At the ML-HSE06 level, YTiRuC6N3O3 (F-43m, no. 216) shows a predicted band gap of 3.3 eV. According to ML-G0W0 with spin-orbit coupling, Li2MnSnSe4 (I-4, no. 82) has a predicted band gap of 2.7 eV. At the ML-HSE06 level, Cu3BO3 (R-3c, no. 167) shows a predicted band gap of 2.4 eV. According to an ML model of an optimally tuned hybrid with spin-orbit coupling, ScGaO3 (R3c, no. 161) has a predicted band gap of 6.5 eV.